Estimated by a model fitted to DFT

Compound	Case	Theory	Charge-conserving binding energy for Mo_Hf(-3) + Zr_Hf(0) → Mo_Hf–Zr_Hf(-3) [eV]
polar orthorhombic HfO2	Mo_Hf-Zr_Hf complex	surrogate HSE06	0.13